Estimated by a model fitted to DFT

Crystal & Space group & System & Functional & Remark & Result \\
\hline
HfO2 & Pca21 & Mo on Hf's site next to Nb on Hf's site & surrogate HSE06 & shallow levels aren't counted & charge-state transition level (4−/5−) referenced to the VBM 5.66 eV \\
2H-WSe2 & P63/mmc & Li on W's site next to Sb on W's site & ML-estimated HSE06 & - & binding energy for Li$_\text{W}$[2−] + Sb$_\text{W}$[−] -> (Li$_\text{W}$–Sb$_\text{W}$)[3−] (positive = bound) -0.43 eV \\